Neither calculated nor measured, every value below is a machine-learned model's estimate of what the named method would find. Some random noise has been added.

Going by ML-HSE06, the binding energy (positive if they attract) (between neutral defects) for interstitial Li next to interstitial Na in cubic Y2O3 (Ia-3) should be about 0.8 eV.
The value we adopt for the ML-r2SCAN interface segregation energy (lowest-energy interface site minus semiconductor bulk site) of substitutional carbon on the Si site at the interface of Si (001) with an overlayer of BaGe6 (relaxed from COD 4341768) (remark: an idealized interface) is -0.8 eV.
Our ML-r2SCAN+rVV10 estimate of the work of separation (relaxed, with the impurity staying on whichever surface gives the lower energy) for the Tl (0001)/PtCoO2 (11-20) junction incorporating hydrogen impurities at 1.4e15 cm⁻² (remark: this method has passed no lab check, and failed one on pairs that react) is about 0.9 J m-2.
The value we adopt for the ML-HSE06 binding energy (positive if they attract) (between neutral defects) of a pair made of Mn in an interstitial position and Br replacing O in corundum (aluminum oxide) is about -0.9 eV.
Within the ML-r2SCAN approximation, the interfacial segregation energy for an extra chromium atom between lattice sites at the junction of Zr2Ag (relaxed from COD 1509570) and Ge (001) (remark: an idealized interface) takes the value -3.0 eV.
Method: ML-r2SCAN; property: bulk-to-interface transfer energy (dopant energy at the best interface site minus that in the semiconductor); structure: tellurium on a host lattice site at the interface of Si (110) with an overlayer of Sr5Ge3 (relaxed from COD 8101451) (remark: an idealized interface); value: about -2.56 eV.
For a system consisting of Ba on Ge's site next to Ba on Si's site in zinc-blende SiGe (F-43m, an ordered alloy), the ML-HSE06 binding energy for neutral pair from neutral constituents (positive means attraction) is 2.5 eV.
In this work, the binding energy Eb (neutral defects, positive = bound) for the complex formed by a manganese interstitial defect and a nickel interstitial defect in corundum (aluminum oxide) at the ML-HSE06 level is 0.7 eV.
Within the ML-HSE06 approximation, the total binding energy for a cluster of one Sb and two In substituted next to a vacancy in silicon (remark: all defects neutral) takes the value about 4.9 eV.
